Q: What does ML-r²SCAN give for the neutral Mg vacancy (VMg) in Zn₃Mg₃Te₂O₁₂ (Ia3̄d) (magnesium chemical potential at its upper limit)?
A: The formation enthalpy is 9.45 eV.